Properties predicted by machine learning.

Within ML-DFT-HSE06, Fe2BiBr8 [Cm] is found to have a predicted E_gap of 1.71 eV.
Within ML-DFT-HSE06, SnCu₂O₄ [P2₁] is found to have a predicted E_gap of 2.59 eV.
MgIn9Bi2 [P4/mmm] was studied in ML-DFT-HSE06, where its predicted E_gap equals 0.00 eV.
CaIn2Se4 [Cccm] was studied in ML-DD-RSH-CAM with spin-orbit coupling, where its predicted E_gap equals 2.81 eV.
TlAl3GeSb2 [Pnnm] was studied in ML-DFT-HSE06, where its predicted E_gap equals 0.54 eV.
Eu5NbB3O11F2 [C2/c] was studied in ML-DFT-HSE06, where its predicted E_gap equals 1.65 eV.
Ta₂Zn₂CrO₈ [P1] was studied in ML-DFT-HSE06, where its predicted E_gap equals 2.67 eV.
La₄In₂O₂Se [C2/m] was studied in ML-DFT-HSE06, where its predicted E_gap equals 0.00 eV.
Within ML-DFT-HSE06, CsNiScF6 [Imma] is found to have a predicted E_gap of 6.08 eV.
Within ML-HSE06 with spin-orbit coupling, ordered Hg₀.₅Zn₀.₅MoN₂ [P3̄m1] is found to have a predicted E_gap of 0.22 eV.
K₇Tl₆Ge₂Pb₅Cl₂₇ [Cmc2₁] was studied in ML-DFT-HSE06, where its predicted E_gap equals 3.49 eV.
Ag₃AuS₂ [P2₁3] was studied in ML-DD-r2SCANH with spin-orbit coupling, where its predicted E_gap equals 1.56 eV.
YMg₇AlTe₇ [R3m] was studied in ML-DFT-HSE06, where its predicted E_gap equals 0.75 eV.
La₄Bi₂Te₃ [P3̄m1] was studied in ML-DFT-HSE06, where its predicted E_gap equals 0.73 eV.
Within ML-HSE06+D3, Zn₃Si₃Ag₆Ge₄Te₂₁ [P1̄] is found to have a predicted E_gap of 1.07 eV.
Within ML-DFT-HSE06, ordered Cs₁.₅Na₀.₅HgCl₄ [P3̄m1] is found to have a predicted E_gap of 4.25 eV.